Machine-learning estimates, not calculations

- ZrO2 (P42/nmc), Hf migration by the vacancy mechanism, tetragonal, on Zr's site, paired with a vacancy of Zr, charge -4: estimated HSE06 migration barrier 3.33 eV
- ZnS (F-43m), W migration by the interstitial mechanism, zinc-blende, charge 0: surrogate r2SCAN migration barrier 1.13 eV